| compound | symmetry | system | method | remark | result |
|---|---|---|---|---|---|
| In0.3125Ga0.6875As/In0.125Al0.75Ga0.125As0.875P0.125 on InAs(001) | - | - | ML-HSE06 + spin-orbit coupling | this method failed a lab check | conduction-band edge of In₀.₁₂₅Al₀.₇₅Ga₀.₁₂₅As₀.₈₇₅P₀.₁₂₅ above that of In₀.₃₁₂₅Ga₀.₆₈₇₅As 0.7 eV |
| (010) Ag₁₁Mn₃ surface | Immm | - | ML-r2SCAN meta-GGA | - | vacuum work function 4.2 eV |
| (011̄2) boron monoxide surface | R3̄m | from the bulk band edges | ML-r2SCAN+rVV10 | - | E_vac − E_VBM 6.5 eV |
| (101̄7) CsSc₂S surface | R3̄m | - | ML-r2SCAN meta-GGA | - | vacuum work function 2.2 eV |
| Ga₈Gd₇LaO₂₄ | Cm | - | ML-HSE06 hybrid DFT | - | predicted electronic band gap 5.8 eV |
| (101) zinc gallium selenide surface | I4̄2m | - | ML-r2SCAN+rVV10 | - | E_vac − E_VBM 6.1 eV |
| CdSiAsP | Cc | In substituting for Cd (In_{Cd}) | ML-r2SCAN with HSE06 band edges | further charges may be stable | (+/0) CTL above the VBM 1.8 eV |
| (101̄) Pt₅PdB₃ surface | C2/m | - | ML-r2SCAN meta-GGA | - | r²SCAN adsorption energy of O -0.4 eV |
| Ba₂Ga₃SiPd₂Rh₂ | R3m | - | ML-r2SCAN meta-GGA | - | predicted electronic band gap 0.0 eV |
| K2ReN3 | Cmcm | - | ML-r2SCAN+rVV10 | - | hole eff. mass 1.6 m₀ |
| YRhO4 | I4122 | - | ML-HSE06 hybrid DFT | - | predicted electronic band gap 1.4 eV |
| Ag2ZnPbS4 | Pc | Ag migration by the vacancy mechanism, charge: 1, path: the easiest | ML-HSE06 on a learned potential's paths | - | migration barrier 0.6 eV |
| NbN on 6H-SiC(0001) | - | - | ML-r2SCAN with HSE06 band edges | this method failed a lab check | n-type Schottky barrier 1.2 eV |
| P63/mmc Tc(10-11) on P42/nmc ZrO2(100) | - | - | ML-r2SCAN+rVV10 with HSE06 band edges | this method failed a lab check | n-type Schottky barrier 1.6 eV |
| CeLa₃Rb₄Se₈ | P1 | Rb-on-La antisite (Rb_{La}) | ML-HSE06 hybrid DFT | further charges may be stable | (+/0) CTL above the VBM 0.4 eV |
| K3RbAs2O7 | C2221 | (110) surface, from the bulk band edges | ML-HSE06 hybrid DFT | - | E_vac − E_VBM 6.5 eV |
| Pb₃Sn₁₂RhO₃₁F | Fmm2 | - | ML-HSE06 hybrid DFT | - | predicted electronic band gap 1.0 eV |
| C₁₈H₁₅GaCl₃Bi | P1̄ | - | ML-HSE06 hybrid DFT | - | predicted electronic band gap 4.0 eV |
| Cd₂SrAs₂ | Fddd | - | ML-r2SCAN+rVV10 | - | hole eff. mass 0.4 m₀ |
| tetragonal Na₂HgO₂(001)/cubic CaTe(100) | - | - | ML-r2SCAN+rVV10 with HSE06 band edges | - | valence-band edge of Na₂HgO₂ above that of CaTe -1.8 eV |
| WRh3 on BeTe(001) | - | - | ML-r2SCAN meta-GGA | - | interfacial energy per unit area (γ_int) 1.1 J/m^2 |
| Pd(110) contact to ML GeS | - | - | ML-r2SCAN+rVV10 | - | work per unit area to rigidly separate the interface 3.5 J/m^2 |
| TiAlCaN₃ | Cc | - | ML-r2SCAN meta-GGA | - | high-frequency dielectric constant 5.6 |
| GaN/In0.3125Al0.6875N on ZnO(10−10) | - | - | ML-HSE06 + spin-orbit coupling | this method failed a lab check | valence-band edge of GaN above that of In₀.₃₁₂₅Al₀.₆₈₇₅N 0.1 eV |
| glassy (TiO₂)₀.₈₈₃(La₂O₃)₀.₁₁₇ | - | - | ML-r2SCAN with HSE06's shift | a learned potential made the glass; this method failed a lab check | predicted Tauc optical gap 4.2 eV |
| BeHgSe₂ | Pna2₁ | Li substituting for Hg (Li_{Hg}) | ML-HSE06 hybrid DFT | further charges may be stable | (0/-) CTL above the VBM 0.0 eV |
| a-SiO₂/a-HfO₂ (oxide layer: 75% Sn + 25% Nd) | - | - | ML-r2SCAN meta-GGA | a learned potential made the glass; this method failed a lab check; the HfO2 is largely crystalline | ΔVth -0.17 V |
| rubidium hydroxide | Pnma | O vacancy defect (Vac_{O}), in the growth that favours it most | ML-r2SCAN with HSE06 band edges | further charges may be stable | defect formation energy at mid-gap 0.3 eV |
| In₂Sc₃Na₁₀F₂₅ | Cmcm | - | ML-r2SCAN meta-GGA | - | hole eff. mass 20 m₀ |
| Ni(111) bonded to LaInO₃(010) | - | - | ML-r2SCAN+rVV10 with HSE06 band edges | - | n-type Schottky barrier 2.0 eV |
| Pd₂MnTe₂ | Ibam | - | ML-r2SCAN meta-GGA | - | heat of formation -0.3 eV per atom |
| ScLu₇Cl₇O₈ | C2 | - | ML-PBEsol+U | - | εs 11 |